Estimated by a model fitted to DFT

4H-silicon carbide, defect pair of Se replacing C and Cl in an interstitial position by ML-estimated HSE06 (remark: shallow levels aren't counted) => transition level (3+/+) above Ev 1.31 eV
baddeleyite-type hafnia, defect pair of Sc replacing Hf and Ta replacing Hf by ML-predicted HSE06 (remark: shallow levels aren't counted) => donor level (+/0) above Ev 0.34 eV
magnesium oxide (MgO) in Fm-3m, cubic, defect pair of Lu replacing Mg and Mn replacing Mg by ML-estimated HSE06 (remark: shallow levels aren't counted) => triple donor level (3+/2+) above Ev 1.06 eV
β-Ga2O3 in C2/m, B on Ga's site next to C on O's site by ML-HSE06 (remark: shallow levels aren't counted) => transition level (2+/0) above Ev 2.78 eV